# Output of a DFT surrogate (not simulated directly)

* In2 S2 Sb1 Te3 Tl4 (P2_1, No. 4): ML-r²SCAN+rVV10 rms Fermi velocity 4.68 ×10⁵ m/s
* Sc5In6 (Immm): ML-r2SCAN meta-GGA rms Fermi velocity 3.40 ×10⁵ m/s
* As2 Sn1 (C2/m, No. 12): ML-r²SCAN+rVV10 rms Fermi velocity 8.1 ×10⁵ m/s
* Ca2 Mn2 Ni5 Zn5 (C222_1, No. 20): ML-r2SCAN meta-GGA rms Fermi velocity 3.48 ×10⁵ m/s
* Ag3 Ba6 Bi14 Sc8 Si1 (P-4m2, No. 115): ML-r²SCAN+rVV10 rms Fermi velocity 4.14 ×10⁵ m/s
* Ga4 Ni2 Sr1 Th1 (Amm2, No. 38): ML-r2SCAN meta-GGA rms Fermi velocity 4.21 ×10⁵ m/s
* Ir1 Lu5 Sc1 (P4/mmm, No. 123): ML-r2SCAN meta-GGA rms Fermi velocity 2.56 ×10⁵ m/s
* SrCa2CrH8 (P-3m1): ML-r2SCAN meta-GGA rms Fermi velocity 2.75 ×10⁵ m/s